Neural-network predictions.

compound & symmetry & case & theory & remark & result \\
\hline
Ra3Ir2O9 & R-3c & - & ML-r2SCAN & - & bulk modulus 75 GPa \\
SrYF$_{5}$ & C2/c, monoclinic & Y-site Ho, at the allowed chemical potentials that minimize its formation energy & ML-r2SCAN with HSE06 band edges & further charges may be stable & E$_{form}$ (E$_{F}$ at midgap) -0.08 eV \\
Hf2N2Se & P-3m1 & I on Se's site, in the growth that favours it most & ML-r2SCAN with HSE06 band edges & further charges may be stable & E$_{form}$ (E$_{F}$ at midgap) 1.27 eV \\
a-Zr$_{0.9}$Zn$_{0.1}$O$_{1.63}$N$_{0.18}$ deposited on GaN & - & - & ML-r2SCAN with hybrid band edges & a learned potential made the glass; this method failed a lab check & conduction band offset (insulator relative to the semiconductor) 1.10 eV \\
EuB$_{6}$ & Pm$\bar{3}$m, cubic & - & ML-r2SCAN, quasi-harmonic to first order & - & mean linear thermal expansion coefficient at 300 K from r2SCAN 5.1 ×10⁻⁶ K⁻¹ \\
Cs$_{3}$Si$_{2}$Br$_{9}$ & Cmc2$_{1}$, orthorhombic & - & ML-r2SCAN+U+rVV10 & - & m$_{e}$* 0.85 mₑ \\
GaAsSb (Sb fraction 0.5)/InAlP (In fraction 0.5) heterostructure on AlAs$_{0.5}$P$_{0.5}$(001) & - & - & ML-HSE06 + spin-orbit coupling & this method failed a lab check & valence band discontinuity ΔE$_{v}$ (positive if higher in the first layer) 1.45 eV \\
(100) Th$_{4}$TiGe$_{4}$ surface & Pnma, orthorhombic & - & ML-r2SCAN & - & work function φ 3.29 eV \\